Surrogate-model predictions

wurtzite BeO (P63mc), chromium atom at an interstitial site beside substitutional beryllium on the oxygen sublattice
functional: surrogate HSE06
neutral-state association energy: 5.66 eV

wurtzite AlN, In_Al-Sc_Al complex
functional: surrogate HSE06
charge-neutral pair binding energy: -0.04 eV

wurtzite GaN, one Cr atom in an interstitial position and the O-on-N substitution side by side
functional: ML-HSE06
neutral binding energy: 0.37 eV

alpha-Al2O3 (R-3c), Mg on Al's site next to Mg on Al's site
functional: estimated HSE06
binding energy (positive if they attract) (between neutral defects): 0.46 eV

baddeleyite-type HfO2, one C atom in an interstitial position next to an interstitial Ni atom
functional: estimated HSE06
remark: shallow levels aren't counted
ε(-3/-4) measured down from the conduction band edge: 0.11 eV

SiC (F-43m), Y migration by the vacancy mechanism, 3C, on C's site, paired with a vacancy of C, charge +1
functional: ML-predicted HSE06
migration barrier: 6.12 eV

β-Ga2O3 (C2/m), Se_O-C_i pair
functional: surrogate HSE06
remark: shallow levels aren't counted
+6/+4 level, VBM-referenced: 0.2 eV

c-Si, Ga at a site normally held by Si and B occupying one Si site side by side
functional: surrogate HSE06
binding energy evaluated at mid-gap: -0.45 eV

zinc-blende BN, Hf_B-H_i pair
functional: ML-estimated HSE06
pair binding energy for a Fermi level at the valence band's top: 0.15 eV

Hf0.5Zr0.5O2 in hafnia's polar orthorhombic form, with Hf and Zr in alternate (001) planes, nearest-neighbor pair of Fe at a Zr site and F at an O site
functional: ML-predicted HSE06
energy released by the reaction F_O(+1) + Fe_Zr(+1) → F_O–Fe_Zr(+2): -0.05 eV

GaAs, interstitial W atoms carrying total charge +2, zinc-blende
functional: surrogate HSE06
energy barrier for diffusion (excluding formation): 1.46 eV

low quartz (SiO2), V_O vacancy beside beryllium substituting for silicon
functional: ML-HSE06
binding energy (attraction positive) for Be_Si(-2) + v_O(0) → Be_Si–v_O(-2): 0.26 eV